1. B₁₂H₁₄Cl₂N₂O₂ (space group C2/c, no. 15): ML-DFT-HSE06 predicted band gap 5.38 eV
2. cesium strontium iridium chloride CsSrIrCl₆ (space group P312, no. 149): ML-DFT-HSE06 predicted band gap 3.93 eV
3. Y₆Te₃Se₂S (space group C2/m, no. 12): ML-DFT-HSE06 predicted band gap 0.00 eV
4. rubidium thallium niobium sulfide Rb₂TlNbS₄ (space group C2/m, no. 12): ML-DFT-HSE06 predicted band gap 2.89 eV
5. Lu2Y6AlN9 (space group R-3): ML-DFT-HSE06 predicted band gap 1.29 eV
6. C₈H₉CuF₈N₄Sb (space group P4/nmm, no. 129): ML-DFT-HSE06 predicted band gap 3.78 eV
7. AgNbCS (space group P4/nmm, no. 129): ML-DFT-HSE06 predicted band gap 0.00 eV
8. Mg₄Ni₂SiO₈ (space group I4/mmm, no. 139): ML-DFT-HSE06 predicted band gap 4.91 eV
9. Ba₃SrFe₃Al₃O₁₂Se (space group P1, no. 1): ML-DFT-HSE06 predicted band gap 2.91 eV
10. MgAlGaCN (space group C2/c, no. 15): ML-DFT-HSE06 predicted band gap 1.55 eV
11. cadmium manganese selenide Cd₃MnSe₄ (space group P2₁/c, no. 14): ML-GW (G0W0@r2SCAN) predicted band gap 1.95 eV
12. Rb₆NaLiNpCdO₈ (space group P4/nmm, no. 129): ML-DFT-HSE06 predicted band gap 3.22 eV